Machine-learning estimates, not calculations

1. Im-3m V(100) on Imm2 Cu2GeTe3(010): estimated r²SCAN+rVV10 work of separation 2.45 J/m²
2. Ir (100)/SrSn (111) interface: estimated r²SCAN+rVV10 work of separation 3.44 J/m²
3. Y₂BiO₂ (001)/SrPd₂ (100) interface: estimated r²SCAN+rVV10 work of separation 2.33 J/m²
4. film of Ba (110) on FeB-structured TiB (210): estimated r²SCAN+rVV10 (remark: this method has passed no lab check, and failed one on pairs that react) work of separation 1.76 J/m²
5. film of Sb (0001) on Mo-terminated A15-structured Mo₃Si (110): estimated r²SCAN+rVV10 (remark: this method has passed no lab check, and failed one on pairs that react) work of separation 3.15 J/m²
6. I4/m Hf5Te4(100) on Fm-3m CdF2(110): estimated r²SCAN+rVV10 (remark: this method failed a lab check: work of separation) work of separation 1.05 J/m²
7. P212121 BaSiO3(001) on R-3m B6O(0001): estimated r²SCAN+rVV10 work of separation 1.42 J/m²
8. YRh₂ (110)/B₆As (10-11) interface: estimated r²SCAN+rVV10 (remark: this method failed a lab check: work of separation) work of separation 3.97 J/m²
9. FePt (100)/Ga₂Se₃ (010) interface: estimated r²SCAN+rVV10 (remark: this method failed a lab check: work of separation) work of separation 1.68 J/m²
10. Nb₆C₅ (11-1)/FePt (001) interface: estimated r²SCAN+rVV10 work of separation 3.76 J/m²
11. BaNb₄O₆ (001)/cubic SrZrO₃ (100) interface: estimated r²SCAN+rVV10 (remark: this method failed a lab check: work of separation) work of separation 2.6 J/m²
12. KO (010)/NaTlO₂ (10-14) interface: estimated r²SCAN+rVV10 work of separation 0.58 J/m²